crystal, theory, remark, result
amorphous Fe₆₂Co₂₉Zr₅B₄, ML-r2SCAN, a learned potential made the glass, ρ 7.85 g/cm3
interface between Nb(110) and Li₃PO₄(110), ML-r2SCAN+rVV10 with HSE06 band edges, -, E_c − E_F at the interface 3.61 eV